Machine-learning estimates:

formula	space group	system	method	remark	result
IrO6Sr3	R-3	O vacancy migration, ion charge: -2, path: the easiest	ML-r2SCAN on a learned potential's paths	-	E_m 1.33 eV
Co5Ge2Li10S12Sn3Te8	Fmm2	-	ML-hybrid DFT (HSE06)	-	electronic dielectric constant 6.44
AgAlSe5Zn3	P1	B incorporated on the Al sublattice	an ML model of the study of a defect (r2SCAN, against HSE06's band edges)	further charges may be stable	E_form (mid-gap Fermi level, growth conditions favoring the defect) 0.85 eV
InP (110)/Sb2Te3 (0001) junction	-	-	ML-r2SCAN+rVV10 with HSE06 band edges	-	valence band step from Sb2Te3 to InP -0.40 eV
BrCaI	Pnma	-	ML-DFT (r2SCAN)	-	shear modulus 7.9 GPa
SeAsP2	P-1	(10-1) surface	ML-DFT (r2SCAN)	-	E_surf 0.09 J m-2
CaO10V4	P-1	-	ML-r2SCAN+U and HSE06	-	electronic dielectric constant 4.41
YPt2 (111)/Na2Se (111) interface	-	-	ML-r2SCAN+rVV10	this method failed a lab check	interface separation energy 0.93 J m-2
SrPdO3	Pm-3m	(211) surface	ML-r2SCAN+rVV10	-	E_surf 1.35 J m-2
Cr9Fe9H8 (10-11)	R-3	-	ML-DFT (r2SCAN)	-	workfunction 4.16 eV
ScSe/ZnS (001) interface	-	-	ML-DFT (r2SCAN)	-	specific interfacial energy -0.81 J m-2
Ni2Ge/6H-SiC (0001) interface	-	-	ML-DFT (r2SCAN)	-	specific interfacial energy 1.45 J m-2
NbZr5 (201)	Cmmm	-	ML-RPBE	-	RPBE-calculated nitrogen adsorption energy ΔE_N* -2.90 eV
YBO2S	Cmc21	Ge on B's site	ML-r2SCAN with HSE06 band edges	further charges may be stable	(+/0) defect level above the top of the valence band 1.72 eV
CPdV3	Cmcm	-	ML-DFT (r2SCAN)	-	direction-averaged coefficient of linear thermal expansion (CLTE) at 300 K 7.8 10⁻⁶/K
ZrNi2Ga/Si (111) interface	-	-	ML-DFT (r2SCAN)	-	specific interfacial energy -0.22 J m-2